Estimated by a model fitted to DFT

{"compound": "CrB (010)/TaO2 (110)", "method": "ML-estimated r²SCAN+rVV10", "work of separation per unit area [J m⁻²]": 3.02}
{"compound": "Ru (10-11)/Ir2Si (100)", "method": "ML-estimated r²SCAN+rVV10", "work of separation per unit area [J m⁻²]": 4.86}